Properties predicted by machine learning for possibly hypothetical materials (not first-principles results):

- SrBrF5 (space group P-1): ML-PBE0 clamped-ion dielectric permittivity ε(∞) 2.16
- CuScSeTe (space group I212121): ML-r2SCANh clamped-ion dielectric permittivity ε(∞) 8.4
- Pr3TbO6 (space group R-3): ML-r2SCAN electronic dielectric permittivity εel (r2SCAN meta-GGA) 3.91
- Ca2ScCrMo4O16 (space group Cc): ML-r2SCAN+U and HSE06 clamped-ion dielectric permittivity ε(∞) 4.28
- Cs3Zn2F7 (space group I4/mmm): ML-HSE06 clamped-ion dielectric permittivity ε(∞) 2.36
- Si2HfS4 (space group P21/m): ML-r2SCAN+U+rVV10 and HSE06 clamped-ion dielectric permittivity ε(∞) 8.02
- MgGa10O16 (space group R3m): ML-r2SCAN electronic dielectric permittivity εel (r2SCAN meta-GGA) 3.71
- SrRuO3 (space group P-1): ML-HSE06 clamped-ion dielectric permittivity ε(∞) 5.53
- AcHo4Bi3O12 (space group R3c): ML-HSE06, on the structure from r2SCANh optical dielectric constant ε∞ calculated with HSE06 4.38
- ZnAl2SnO5 (space group I-42m): ML-r2SCAN clamped-ion dielectric permittivity ε(∞) 3.72
- Cs2KBeOsO7 (space group P21/m): ML-r2SCAN clamped-ion dielectric permittivity ε(∞) 3.24
- CoZrSbO6 (space group P42nm): ML-HSE06 clamped-ion dielectric permittivity ε(∞) 4.92